Estimates for ideal, clean interfaces

## hexagonal SrCuAs(0001)/cubic Rb2TeCl6(111) stack
ML-estimated r2SCAN+rVV10 results
separation work: 1.2 J m⁻²

## cubic Rh(110)/tetragonal CuGaTe2(110) stack
ML-estimated r2SCAN+rVV10 results
remark: this method failed a lab check: work of separation
separation work: 2.53 J m⁻²